Estimated by a model fitted to DFT

{"compound": "Fm-3m CaSe(100) on P63/mmc K3As(0001)", "method": "estimated r2SCAN+rVV10", "work of separation [J/m²]": 0.3}
{"compound": "rhombohedral Ni3Se2(01-12)/full-Heusler Co2MnGe(110)", "method": "estimated r2SCAN+rVV10", "work of separation [J/m²]": 2.41}
{"compound": "rhombohedral Ni3Se2(01-12)/orthorhombic FeSe2(101)", "method": "estimated r2SCAN+rVV10", "remark": "this method failed a lab check: work of separation", "work of separation [J/m²]": 0.52}
{"compound": "cubic LiZn(110)/hexagonal BN(0001)", "method": "estimated r2SCAN+rVV10", "remark": "this method failed a lab check: work of separation", "work of separation [J/m²]": 0.32}